These calculated values have been blurred a little, so none is exact

approximate HSE06 hybrid DFT run on c-silicon, substitutional tellurium atom (TeSi) finished: (2+/+) thermodynamic transition level above the valence band edge = 0.71 eV
approximate HSE06 hybrid DFT run on wurtzite aluminum nitride (P6₃mc), defect pair of an aluminum-site vacancy and a zirconium dopant on an aluminum site (VAl–ZrAl) finished: (0/-) thermodynamic transition level above the valence band edge = 1.99 eV
approximate HSE06 hybrid DFT run on 4H-silicon carbide, defect pair of a phosphorus dopant on a silicon site and a phosphorus dopant on a carbon site (PSi–PC) finished: (2+/0) thermodynamic transition level above the valence band edge = 2.31 eV
approximate HSE06 hybrid DFT run on monoclinic HfO2 (P21/c), Lu on Hf's site next to Si on Hf's site (remark: the host may rearrange around Lu_Hf–Si_Hf(+1)) finished: (+/0) thermodynamic transition level above the valence band edge = 0.04 eV